ML estimates for materials that may not exist (not simulated directly)

formula	symmetry	case	theory	remark	result
NdPS	Pnma	F-for-S substitution (F_S), in the growth regime where the defect forms most readily	ML-r2SCAN with HSE06 band edges	further charges may be stable	formation energy with Fermi level in mid gap 0.46 eV
Fr3Sc3Tl4Ge4Se16	P2_1/m	-	ML-r2SCAN+rVV10	-	electron effective mass 0.96 electron masses
SnMoO5	C2/c	(100)-oriented surface	ML-r²SCAN	-	ionization energy 7.93 eV
PuGeTe4	Cmc21	-	ML-HSE	-	predicted band gap 0.49 eV
Mg3HfTi2Si3O15	C2/c	-	ML-PBE0	-	electronic permittivity 3.40
Nb3V deposited on a-SiO2	-	-	ML-r²SCAN	a learned potential made the glass	unrelaxed work of separation 2.34 J/m²
monolayer SnS/Pd(100) interface	-	-	ML-r2SCAN+rVV10	-	unrelaxed work of separation 2.48 J/m²
Co70Hf14Ta9Zr7 metallic glass	-	-	ML-r²SCAN	a learned potential made the glass	formation energy -0.05 eV/atom
junction between β-(AlxGa1−x)2O3 (x = 0.375) and β-Al1.25In0.25Ga0.5O3 on a (−201) β-AlIn0.25Ga0.75O3 substrate	-	-	an ML model of a dielectric-dependent hybrid+SOC	this method failed a lab check	electron barrier from the first layer into the second 0.20 eV
LaSi deposited on a-Al2O3	-	-	ML-r²SCAN	a learned potential made the glass	unrelaxed work of separation 2.40 J/m²
Sn5Si	Imm2	(101)-oriented surface	ML-r²SCAN	-	work function 4.44 eV
Zn4InCu16AgAu2	Cmmm	-	ML-r²SCAN	-	formation energy -0.02 eV per atom
TlCdInBr4	P2_1/m	-	ML-r2SCAN+rVV10	without LO-TO splitting	highest zone-center phonon 191 cm⁻¹
CaC2	I4/mmm	H interstitial defect (H_i), in the growth regime where the defect forms most readily	ML-r2SCAN with HSE06 band edges	further charges may be stable	formation energy with Fermi level in mid gap 0.15 eV
BaSc2Te4	Pnma	-	ML-r2SCAN+rVV10	-	hole mass 0.44 m_e
NaCrSnS4	Pm	(012) surface	ML-r²SCAN	-	surface energy 0.44 J/m²
ZrGeO4	I4_1/a	Cr-for-Zr substitution (Cr_Zr), in the growth regime where the defect forms most readily	ML-r2SCAN with HSE06 band edges	further charges may be stable	formation energy with Fermi level in mid gap 1.75 eV
F-43m BAs(110) on Fd-3m MgRh2O4(100)	-	-	ML-r2SCAN+rVV10 with HSE06 band edges	-	valence offset (film less substrate) 1.02 eV
Cu(110) on ScNbO4(010), fit 4	-	-	ML-r2SCAN+rVV10 with HSE06 band edges	this method failed a lab check	electron barrier 0.90 eV
Sr2Sn3O8	C2/m	Cl on O's site, in the growth that favours it most	ML-r2SCAN with HSE06 band edges	further charges may be stable	formation energy with Fermi level in mid gap 0.45 eV
Ta6O5N2	I4/mmm	-	ML-r²SCAN	-	predicted band gap 0.00 eV
Zr4InC2P	P-42_1m	(001)-oriented surface	an ML model of the study of adsorption in HSE06 (starting from r2SCAN's structures)	-	adsorption energy of O by HSE06 -1.90 eV
amorphous Ti66Se34	-	-	ML-r²SCAN	a learned potential made the glass	static dielectric constant 17.3
B6H8N10	P21/c	-	ML-r2SCAN+D4	-	predicted band gap 4.80 eV